Approximate values from a learned model for materials that may not exist

We ran ML-r²SCAN+rVV10 shifted to the HSE06 gap on La2TiTe4 [C2/m, no. 12] and found that its direct optical absorption coefficient α at λ = 589 nm is 14.4 per μm.